# Learned estimates of DFT results for real and hypothetical materials

[ML-r2SCAN] Ca2 F1 Ir5 Sn2 (space group P4/mbm, tetragonal): cohesion energy calculated with SO coupling = 5.00 eV per atom
[ML-r2SCAN] Au6 Cu5 Pd1 (space group Immm, orthorhombic): cohesion energy calculated with SO coupling = 3.83 eV per atom
[ML-r2SCAN+rVV10] MnSbS2I (space group C2/m): cohesion energy calculated with SO coupling = 3.33 eV per atom
[ML-r2SCAN] Al3 In3 Pt2 (space group P-62m, hexagonal): cohesion energy calculated with SO coupling = 3.93 eV per atom
[ML-r2SCAN] O6 Ra2 Sc1 Sn1 (space group R-3, rhombohedral): cohesion energy calculated with SO coupling = 5.38 eV per atom
[ML-r2SCAN] Ca2 Ga6 P2 Pt5 Sc6 (space group P4/mbm, tetragonal): cohesion energy calculated with SO coupling = 4.80 eV per atom
[ML-r2SCAN] Ba2 O8 Pt3 (space group R-3m, rhombohedral): cohesion energy calculated with SO coupling = 4.71 eV per atom
[ML-r2SCAN] Ba1 Br1 C1 I1 O1 (space group Pnma, orthorhombic): cohesion energy calculated with SO coupling = 4.68 eV per atom
[ML-r2SCAN] Al1 Au1 Ba1 (space group P4/nmm, tetragonal): cohesion energy calculated with SO coupling = 3.66 eV per atom
[ML-r2SCAN] Bi6 C4 Co3 Hf1 Ta11 (space group Fd-3m, cubic): cohesion energy calculated with SO coupling = 6.01 eV per atom
[ML-r2SCAN] Al3 Au1 In2 Sc6 (space group Pm, monoclinic): cohesion energy calculated with SO coupling = 4.11 eV per atom
[ML-r2SCAN] GaNb2F11 (space group Ibam): cohesion energy calculated with SO coupling = 4.93 eV per atom
[ML-r2SCAN+rVV10] As2 Ba1 F14 H2 (space group P-1, triclinic): cohesion energy calculated with SO coupling = 3.83 eV per atom
[ML-r2SCAN] Al9 As16 Ga3 Zn4 (space group R3, rhombohedral): cohesion energy calculated with SO coupling = 3.35 eV per atom
[ML-r2SCAN] C1 Mg1 Sn2 (space group R-3m, rhombohedral): cohesion energy calculated with SO coupling = 3.68 eV per atom
[ML-r2SCAN] Ag3 Al2 Fe4 La2 Mg7 (space group Pmmm, orthorhombic): cohesion energy calculated with SO coupling = 3.05 eV per atom
[ML-r2SCAN] Hf1 Ru5 W4 (space group P4/mmm, tetragonal): cohesion energy calculated with SO coupling = 6.77 eV per atom
[ML-r2SCAN+rVV10] N1 O4 Sc5 (space group I4/m, tetragonal): cohesion energy calculated with SO coupling = 6.80 eV per atom
[ML-r2SCAN] Ag1 Au4 Mg2 Sr1 (space group R-3m, rhombohedral): cohesion energy calculated with SO coupling = 3.31 eV per atom
[ML-r2SCAN] Bi1 Li3 S4 (space group Pmn2_1, orthorhombic): cohesion energy calculated with SO coupling = 3.10 eV per atom
[ML-r2SCAN] Ca1 Ga2 Ir2 (space group P4/mbm, tetragonal): cohesion energy calculated with SO coupling = 4.73 eV per atom
[ML-r2SCAN+rVV10] Co1 P1 S4 Tl1 (space group Pnma, orthorhombic): cohesion energy calculated with SO coupling = 3.62 eV per atom
[ML-r2SCAN] Re3Fe2Si3 (space group P42nm): cohesion energy calculated with SO coupling = 5.83 eV per atom
[ML-r2SCAN] WRh (space group Pmma): cohesion energy calculated with SO coupling = 6.61 eV per atom